amorphous silicon magnesium yttrium oxynitride (Mg/(Si+Mg+Y) = 0.37, Y/(Si+Mg+Y) = 0.16, N/(N+O) = 0.22)
functional: an ML model of a learned potential
density ρ: 3.25 g cm⁻³

a-Ge<sub>0.53</sub>Ca<sub>0.47</sub>O<sub>1.53</sub>
functional: ML-r2SCAN
remark: a learned potential made the glass
static relative permittivity: 10.5

AgMg(110)/PtSi(210) stack
functional: ML-r²SCAN+rVV10
remark: this method failed a lab check
interface separation energy: 2.20 J m-2

La<sub>2</sub>SnO in No. 62
functional: ML-r²SCAN, quasi-harmonic to first order
direction-averaged linear expansion coefficient α<sub>L</sub>(300 K) computed with the r2SCAN functional: 11.3 ×10⁻⁶ K⁻¹

amorphous SiO<sub>2</sub>/HfO<sub>2</sub> gate stack with 75% W–25% P oxide dipole layer
functional: ML-r2SCAN
remark: a learned potential made the glass; this method failed a lab check; the HfO2 is largely crystalline
ΔVt: -0.269 V

ScTi<sub>2</sub>Mg<sub>2</sub> in No. 12
functional: ML-r2SCAN
predicted bandgap: 0.00 eV

boron arsenide in No. 216, Ga<sub>i</sub> center
functional: an ML model of the study of a defect (r²SCAN, against HSE06's band edges)
remark: further charges may be stable
defect formation enthalpy at mid-gap E<sub>F</sub> under the growth conditions most favourable to the defect: 6.67 eV

ordered In<sub>1.75</sub>Ga<sub>0.25</sub>O<sub>3</sub> in No. 15, H<sub>i</sub> center
functional: an ML model of the study of a defect (r²SCAN, against HSE06's band edges)
remark: further charges may be stable
defect formation enthalpy at mid-gap E<sub>F</sub> under the growth conditions most favourable to the defect: -0.50 eV